Machine-learning estimates, not calculations

estimated HSE06 predicts that phosphorus substituting for oxygen next to a V_O vacancy in monoclinic HfO2 has an energy released by the reaction P_O(-1) + v_O(-2) → P_O–v_O(-3) of 0.19 eV.
ML-predicted HSE06 gives a nearest-neighbor pair of a Zn_C substitution and substitutional Zn on the C sublattice in 4H-SiC (P63mc) (remark: shallow levels aren't counted) a E(+2/+1) − E_VBM of 0.3 eV.